Q: What does ML-r2SCAN give for Tc3Ir on amorphous SiO2 (remark: a learned potential made the glass; this method failed a lab check)?
A: The EWF is 4.33 eV.

Q: What does ML-r2SCAN give for the Nb–Mg antisite pair in MgNbO3F (C2/m) (charge: 0)?
A: The formation energy of a close antisite pair is 2.53 eV.

Q: What does ML-r²SCAN+rVV10 give for Ag2HgGeTe3S (P1)?
A: The bulk modulus B_0 is 39.1 GPa.

Q: What does ML-r²SCAN+rVV10 give for AlW3S6 (Imm2)?
A: The ΔE_f is -0.85 eV/atom.

Q: What does ML-r²SCAN+rVV10 give for NaTlO2 (R-3m)?
A: The shear modulus μ is 44.2 GPa.

Q: What does ML-r²SCAN+rVV10 give for AgMgInTe3 (C222_1)?
A: The electron effective mass m* is 0.138 mₑ.

Task: estimate the ML-r²SCAN+U result for Li4Ni3Ti3Nb2O16 (51-2) (Cm) (from the bulk band edges).
Answer: E_vac − E_VBM 6.31 eV

Q: What does ML-r²SCAN+rVV10 give for LaPtAu (Pmma)?
A: The shear modulus μ is 23.6 GPa.

Task: estimate the ML-r²SCAN with HSE06's shift result for melt-quenched amorphous Se52As36Te12 (remark: a learned potential made the glass; this method failed a lab check).
Answer: predicted optical band gap (Tauc) 1.29 eV

Q: What does ML-r2SCAN give for amorphous Si66Al27La7 oxide (remark: a learned potential made the glass)?
A: The predicted bandgap energy with band tails included is 4.39 eV.

Task: estimate the ML-r²SCAN+rVV10 result for ordered GaSb0.5As0.5 (010) (Pmn2_1).
Answer: surface energy σ 0.66 J/m²

Q: What does ML-r2SCAN give for Mg3Pt on amorphous HfO2 (remark: a learned potential made the glass)?
A: The unrelaxed W_sep is 2.01 J/m².

Q: What does ML-r²SCAN+rVV10 give for Ac2MgHfSe6 (11-2) (P2_1/c)?
A: The E_vac − E_VBM is 5.74 eV.

Q: What does ML-r2SCAN give for Ca3La21Zn4Ru49 (P-3m1)?
A: The ρ(300 K) is 157 μΩ cm.

Task: estimate the ML-r2SCAN result for Ba3HfTa3N8 (R-3m).
Answer: plasma frequency 2.87 eV

Task: estimate the ML-r2SCAN result for GaYO3 (R3c) (temperature: 300).
Answer: isotope-pure κ_ph at T = 300 K, averaged over directions (BTE, r2SCAN) 5.9 W m-1 K-1

Q: What does ML-HSEsol give for In3Re3Te3H4S7 (P-1)?
A: The predicted band gap is 1.50 eV.

Q: What does ML-r2SCAN give for CaRh4PtGa2 (Cmm2)?
A: The ΔE_f is -0.53 eV/atom.

Task: estimate the ML-r2SCAN result for largely disordered AuHf on amorphous ZrO2 with 2 O/nm² between them (remark: a learned potential made the glass; this method failed a lab check).
Answer: EWF 3.60 eV

Task: estimate the ML-r2SCAN result for Y6WSe12 (021) (Cm).
Answer: surface energy σ 0.38 J/m²

Q: What does ML-r²SCAN+U give for CaZnF4 (I4/mcm)?
A: The electron effective mass m* is 0.56 mₑ.

Task: estimate the ML-r2SCAN result for Ti5Co (Cmcm).
Answer: predicted band gap 0.00 eV

Q: What does ML-r2SCAN give for Ni5Pd4Cu2 (P-1)?
A: The predicted band gap is 0.00 eV.

Task: estimate the ML-r²SCAN+rVV10 result for La24BiIn7O48 (Cm).
Answer: ΔE_f -3.27 eV/atom

Task: estimate the ML-r2SCAN result for Cr2MnC2 (P1).
Answer: ρ(300 K) 74 μΩ cm

Task: estimate the ML-HSE06+SOC result for In0.4375Ga0.5625As/AlAs0.5625P0.4375 on InP(001) (remark: this method failed a lab check).
Answer: VBO (first layer − the second layer) 0.49 eV

Task: estimate the ML-r2SCAN result for amorphous SiO2/HfO2 with an oxide layer of 75% Ho and 25% P (remark: a learned potential made the glass; this method failed a lab check; the HfO2 is largely crystalline).
Answer: ΔV_th -0.316 V

Q: What does ML-r²SCAN+rVV10 with HSE06 band edges give for the Fe(110)–1L BiOCl interface (remark: this method failed a lab check)?
A: The electron Schottky barrier is -0.40 eV.

Q: What does ML-r2SCAN give for ZnInAsSe (100) (Pca2_1)?
A: The surface energy σ is 0.45 J/m².

Task: estimate the ML-r2SCAN result for a-Fe73B17Nb10 (remark: a learned potential made the glass).
Answer: formation energy E_f 0.05 eV/atom

Task: estimate the ML-r2SCAN result for CaB2C4 (Amm2).
Answer: m_h* 0.38 mₑ

Q: What does ML-r²SCAN+U give for Cs2TlCu3O3 (I-4)?
A: The m_h* is 2.55 mₑ.